Machine-learning estimates, not calculations

When C on O's site next to Cd on La's site in rhombohedral LaAlO3 (R-3c) is calculated with ML-HSE06 hybrid DFT (remark: shallow levels aren't counted), the ε(+/−) − Ev is 3.04 eV.

We ran ML-estimated HSE06 hybrid DFT on Al on Si's site next to Be on Si's site in diamond cubic Si (Fd-3m) (remark: shallow levels aren't counted) and found that its ε(2−/3−) − Ev is 0.98 eV.

We ran estimated HSE06 hybrid DFT on As on B's site next to Cd on B's site in h-BN (P63/mmc) (remark: shallow levels aren't counted) and found that its ε(+/0) − Ev is 3.07 eV.

When As on Zr's site next to Mg on Zr's site in HfZrO4 (Pc) (an ordered alloy) is calculated with estimated HSE06 hybrid DFT (remark: shallow levels aren't counted), the ε(3−/5−) − Ev is 5 eV.

We ran ML-HSE06 hybrid DFT on a defect pair of a Na atom occupying a Ga lattice site and a Ta atom occupying a Ga lattice site in β-Ga2O3 (C2/m, #12) (remark: shallow levels aren't counted) and found that its ε(+/0) − Ev is 0.76 eV.

We ran ML-HSE06 hybrid DFT on a defect pair of a Be atom occupying a Mg lattice site and a Ni atom occupying a Mg lattice site in MgO (Fm-3m, #225) (remark: shallow levels aren't counted) and found that its ε(−/2−) − Ev is 6.01 eV.

We ran ML-HSE06 hybrid DFT on a defect pair of a F atom occupying an O lattice site and a Ni interstitial defect in A-La2O3 (remark: shallow levels aren't counted) and found that its ε(2−/3−) − Ev is 5.1 eV.

We ran ML-estimated HSE06 hybrid DFT on interstitial F next to interstitial Li in α-quartz SiO2 (P3221) (remark: shallow levels aren't counted) and found that its ε(0/2−) − Ev is 7.61 eV.

We ran surrogate HSE06 hybrid DFT on Al on Ga's site next to interstitial N in InGaZnO4 (P2/m) (an ordered alloy) (remark: shallow levels aren't counted) and found that its ε(0/−) − Ev is 2.3 eV.

When a defect pair of an As atom occupying a F lattice site and an O atom occupying a F lattice site in fluorite CaF2 is calculated with surrogate HSE06 hybrid DFT (remark: shallow levels aren't counted), the ε(−/2−) − Ev is 6.14 eV.

We ran ML-predicted HSE06 hybrid DFT on a defect pair of a Ca atom occupying a Hf lattice site and a vanadium interstitial defect in o-HfO2 (Pca21, #29) (remark: shallow levels aren't counted) and found that its ε(0/−) − Ev is 3.72 eV.

When a defect pair of a C atom occupying a Ga lattice site and a Na atom occupying a Ga lattice site in zinc-blende GaAs (F-43m, #216) is calculated with surrogate HSE06 hybrid DFT (remark: shallow levels aren't counted), the ε(0/−) − Ev is 0.2 eV.